Properties predicted by machine learning for known or invented materials (not first-principles results).

As2 Ba1 Li2 Ni1 Rb2 S2 (Pmma), calculated at 300 K
functional: ML-r2SCAN meta-GGA
c-axis phonon thermal conductivity kph: 0.9 W/mK

Pd4Ca3Cu2 (C2/m)
functional: ML-r2SCAN meta-GGA
reflectivity (650 nm): 53 %

Ni3Al2Ge4 (I4/mmm)
functional: ML-r2SCAN meta-GGA
min(E_non-FM) − EFM: -2 meV per magnetic atom

Ni1 O1 Sc4 Sn1 (Cmcm)
functional: ML-r2SCAN meta-GGA
reflectivity (450 nm): 46 %

Ba3 O9 Sn2 Ti1 (C2/m)
functional: ML-r2SCAN+U
largest phonon band gap: 85 1/cm

Bi1 La2 Si3 Zn4 (P4̄m2)
functional: ML-r2SCAN meta-GGA
interband contribution to ε2 at 5 eV: 7.6

Np2 Te5 (P2/c)
functional: ML-r2SCAN+U
magnetisation μ0M: 0.39 T

Cu1 Se1 Ti1 (I4/mmm)
functional: ML-r2SCAN meta-GGA
stiffness matrix element C33: 154 GPa

Ni12 Rh3 Sc1 (P4/mmm)
functional: ML-r2SCAN meta-GGA
charge-current spin polarization Pj: 39 %

P2 V3 Zn6 (P6̄2m)
functional: ML-r2SCAN meta-GGA
average imaginary part of the interband relative permittivity (800–2500 nm): 32

Pd1 Si6 V1 (Pm3̄)
functional: ML-r2SCAN meta-GGA
spin polarisation at the Fermi level: -9 %

La2PtAg2 (Amm2)
functional: ML-r2SCAN meta-GGA
hyperbolic bandwidth: 0.00 eV